Q: What does ML-r²SCAN give for La6Th4Ag5N5 (space group Cmcm)?
A: The bulk modulus is 80 GPa.

Q: What does ML-r2SCAN with HSE06 band edges give for NbNi3 on AlSb(110) (remark: this method failed a lab check)?
A: The electron barrier height is 0.89 eV.

Task: estimate the ML-r²SCAN result for cubic MgCuAl (space group F-43m, no. 216).
Answer: bulk modulus 76 GPa

Task: estimate the ML-r2SCAN with HSE06's shift result for amorphous Ga30Si18S52 (remark: a learned potential made the glass; this method failed a lab check).
Answer: estimated optical band gap Eg from the Tauc plot 1.81 eV

Q: What does ML-r2SCAN+U give for a neutral vacancy on the oxygen sublattice in tetragonal strontium metaborate (space group I-42d, no. 122) (oxygen chemical potential at its upper limit)?
A: The E_form is 6.46 eV.

Q: What does ML-HSE06 + SOC give for an AlSb₀.₅As₀.₅/In₀.₂₅Al₀.₇₅As₀.₇₅Sb₀.₂₅ heterostructure, strained to InP (001) (remark: this method failed a lab check)?
A: The valence band offset Ev(AlAs₀.₅Sb₀.₅) − Ev(In₀.₂₅Al₀.₇₅As₀.₇₅Sb₀.₂₅) is 0.05 eV.

Q: What does ML-r²SCAN give for cubic TiTcMnSi (space group F-43m, no. 216)?
A: The plasma energy is 3.41 eV.

Task: estimate the ML-r²SCAN result for the (111) surface plane of tetragonal Ba₂AlBO₅ (space group I4/mcm, no. 140).
Answer: ionisation energy 4.08 eV